Learned estimates of DFT results (not simulated directly).

a-Al₀.₄₆Si₀.₃₆P₀.₁₈O₀.₉₈₉N₀.₅₈₁
functional: ML-DFT-r2SCAN
remark: a learned potential made the glass
static relative permittivity: 7.41

a-Ge₅₇Sb₄Se₂₉Te₁₀
functional: ML-DFT-r2SCAN
remark: a learned potential made the glass
static relative permittivity: 24.4

amorphous 60ZrO₂–33GeO₂–7ZnO (mol%)
functional: ML-DFT-r2SCAN
remark: a learned potential made the glass
static relative permittivity: 16.7

amorphous 43SiO₂–29ZrO₂–28TiO₂ (mol%)
functional: ML-DFT-r2SCAN
remark: a learned potential made the glass
static relative permittivity: 11.7

amorphous 51.4SnO₂–32.8PbO–9.3Ga₂O₃–6.6WO₃ (mol%)
functional: ML-DFT-r2SCAN
remark: a learned potential made the glass
static relative permittivity: 16.6

a-As₄₉Ga₈Si₂₂Se₂₁
functional: ML-DFT-r2SCAN
remark: a learned potential made the glass
static relative permittivity: 12.3

amorphous 38.8B₂O₃–56.1CaO–5Al₂O₃ (mol%)
functional: ML-DFT-r2SCAN
remark: a learned potential made the glass
static relative permittivity: 8.2

a-La₃₁In₂₃Te₄₆
functional: ML-DFT-r2SCAN
remark: a learned potential made the glass
static relative permittivity: 25.3

amorphous 54.7SnO₂–40MgO–5.3In₂O₃ (mol%)
functional: ML-DFT-r2SCAN
remark: a learned potential made the glass
static relative permittivity: 13.6

amorphous 47.1Al₂O₃–39.7HfO₂–13.2TiO₂ (mol%)
functional: ML-DFT-r2SCAN
remark: a learned potential made the glass
static relative permittivity: 12.8

amorphous 93.6HfO₂–6.4Lu₂O₃ (mol%)
functional: ML-DFT-r2SCAN
remark: a learned potential made the glass
static relative permittivity: 18.6

amorphous Al52Si26Hf22 oxide
functional: ML-DFT-r2SCAN
remark: a learned potential made the glass
static relative permittivity: 9.0